# Estimates from a network trained on simulations for known or invented materials

Calculations on VFeLiO₄ (Pnma) with ML-r2SCAN+U yield a CB1–CB2 separation within the CBM spin channel of 0.00 eV.

With ML-r²SCAN, we obtain for TcCeBa₂O₆ (Fm-3m) a CB1–CB2 separation within the CBM spin channel of 0.05 eV.

Calculations on ULiBr₆ (R-3) with ML-r2SCAN+rVV10 yield a CB1–CB2 separation within the CBM spin channel of 0.01 eV.

With ML-r2SCAN+U, we obtain for VLi₅I₈ (Cmmm) a CB1–CB2 separation within the CBM spin channel of 1.11 eV.

Calculations on RuK₂Rb₂O₄ (C2/m) with ML-r²SCAN yield a CB1–CB2 separation within the CBM spin channel of 0.04 eV.

With ML-r2SCAN+rVV10, we obtain for Te₁₆H₁₄CoN₂O₅ (P-1) a CB1–CB2 separation within the CBM spin channel of 0.11 eV.

Calculations on pyrochlore Sb₂Mn₂O₇ with ML-r2SCAN+U yield a CB1–CB2 separation within the CBM spin channel of 2.24 eV.

With ML-r2SCAN+U+rVV10, we obtain for V6As4O25 (P1) a CB1–CB2 separation within the CBM spin channel of 0.04 eV.

With ML-r²SCAN, we obtain for Na2CuP2O7 (Pnma) a CB1–CB2 separation within the CBM spin channel of 0.00 eV.

Calculations on Rb₂Gd₂Si₃Sn₂O₁₄ (P-1) with ML-r²SCAN yield a CB1–CB2 separation within the CBM spin channel of 0.68 eV.

With ML-r2SCAN+U, we obtain for MnPuO4 (R-3m) a CB1–CB2 separation within the CBM spin channel of 0.13 eV.

With ML-r²SCAN, we obtain for NpY₆Se₁₂ (R-3) a CB1–CB2 separation within the CBM spin channel of 0.00 eV.

Calculations on Sr3IrRhO9 (C2) with ML-r²SCAN yield a CB1–CB2 separation within the CBM spin channel of 0.05 eV.

Calculations on Cs2NpPu2Se6 (C2/m) with ML-r2SCAN+rVV10 yield a CB1–CB2 separation within the CBM spin channel of 0.02 eV.

Calculations on ReCeRa₂O₆ (C2/m) with ML-r2SCAN+U yield a CB1–CB2 separation within the CBM spin channel of 0.04 eV.

Calculations on Sr4Li9FeSn3N11 (Cm) with ML-r²SCAN yield a CB1–CB2 separation within the CBM spin channel of 0.47 eV.